Estimates for ideal, clean interfaces

## F-43m CdS(100) on Cmcm DyCl3(001)
estimated r²SCAN+rVV10 results
work of separation (WoS): 0.25 J m-2

## film of Mg(10-10) [P63/mmc] on MgH2(101) [P42/mnm]
estimated r²SCAN+rVV10 results
remark: this method failed a lab check: work of separation
work of separation (WoS): 0.73 J m-2

## film of Co2MnGa(110) [Fm-3m] on Pd7Se2(001) [P21/c]
estimated r²SCAN+rVV10 results
work of separation (WoS): 3.04 J m-2

## film of Ac(111) [Fm-3m] on NiAs(10-11) [P63/mmc]
estimated r²SCAN+rVV10 results
work of separation (WoS): 2.8 J m-2

## film of Er(0001) [P63/mmc] on CaH2(001) [Pnma]
estimated r²SCAN+rVV10 results
remark: this method failed a lab check: work of separation
work of separation (WoS): 1.69 J m-2

## Fm-3m ThP(100) on R-3m Ca2AsI(10-14)
estimated r²SCAN+rVV10 results
remark: this method failed a lab check: work of separation
work of separation (WoS): 0.54 J m-2

## Fm-3m Co2FeAl(110) on P63/mmc Er(10-10)
estimated r²SCAN+rVV10 results
work of separation (WoS): 3.41 J m-2

## film of Nb2O5(001) [C2/c] on MgV2O6(10-1) [C2/m]
estimated r²SCAN+rVV10 results
work of separation (WoS): 0.7 J m-2

## Fm-3m HoAs(100) on Fm-3m Al(100)
estimated r²SCAN+rVV10 results
work of separation (WoS): 1.28 J m-2

## film of TiSi(110) [Pnma] on Ca2Ge(001) [Pnma]
estimated r²SCAN+rVV10 results
remark: this method failed a lab check: work of separation
work of separation (WoS): 1.86 J m-2

## film of Sn(110) [I41/amd] on Hf(0001) [P63/mmc]
estimated r²SCAN+rVV10 results
work of separation (WoS): 2.93 J m-2

## film of Te(10-10) [P3121] on MgSiAs2(001) [I-42d]
estimated r²SCAN+rVV10 results
work of separation (WoS): 0.93 J m-2